Surrogate-model predictions

4H-SiC (space group P63mc), N on C's site next to Pt on C's site
functional: surrogate HSE06 hybrid DFT
pairing energy (positive means attraction) for neutral defects: 1.66 eV

corundum (Al2O3), La_{Al}–C_{i} complex
functional: ML-HSE06 hybrid DFT
pairing energy (positive means attraction) for E_F at midgap: 0.54 eV

polar orthorhombic HfO2 (space group Pca2_1), Be_{Hf}–H_{i} complex
functional: ML-estimated HSE06 hybrid DFT
pairing energy (positive means attraction) for Be_{Hf}′′ + H_{i}^{•} ⇌ (Be_{Hf}-H_{i})′: 1.44 eV

monoclinic ZrO2 (space group P21/c), Ba on Zr's site next to Hf on Zr's site
functional: estimated HSE06 hybrid DFT
remark: shallow levels aren't counted
E_CBM - E(2-/0): 3.62 eV

diamond-cubic Si (space group Fd-3m), V_{Si}-mediated Ta_{Si} diffusion, 1- charge state
functional: ML-estimated r2SCAN meta-GGA
migration barrier: 2.15 eV